Estimated by a model fitted to DFT

[ML-predicted r²SCAN+rVV10] P6/mmm YGa2(0001) on P-3m1 CaMg2Bi2(0001) (remark: this method failed a lab check: work of separation): work of separation = 1.4 J/m2
[ML-predicted r²SCAN+rVV10] CoGe(110)/ThNi₂(0001) stack: work of separation = 3.9 J/m2
[ML-predicted r²SCAN+rVV10] Pnnm NiSb2(010) on I41/a BaWO4(101) (remark: this method failed a lab check: work of separation): work of separation = 0.4 J/m2
[ML-predicted r²SCAN+rVV10] NbGe₂(0001)/Mg₂Sn(111) stack (remark: this method failed a lab check: work of separation): work of separation = 1.7 J/m2
[ML-predicted r²SCAN+rVV10] FePt(001)/Li₂AgSb(110) stack (remark: this method failed a lab check: work of separation): work of separation = 2.5 J/m2
[ML-predicted r²SCAN+rVV10] KHgF₃(110)/HfSe₃(001) stack: work of separation = 0.3 J/m2
[ML-predicted r²SCAN+rVV10] P63/mmc Mg(0001) on Fd-3m MgAl2O4(110) (remark: this method failed a lab check: work of separation): work of separation = 1 J/m2
[ML-predicted r²SCAN+rVV10] NiAl(110)/NbPd₃(101) stack: work of separation = 3.9 J/m2
[ML-predicted r²SCAN+rVV10] F-43m ScAuSn(110) on Pnnm CaBr2(100): work of separation = 0.6 J/m2
[ML-predicted r²SCAN+rVV10] Ni₃B(010)/Zn(101̄0) stack: work of separation = 3.7 J/m2
[ML-predicted r²SCAN+rVV10] Fm-3m Cu(100) on P4/nmm TmOI(001) (remark: this method failed a lab check: work of separation): work of separation = 0.6 J/m2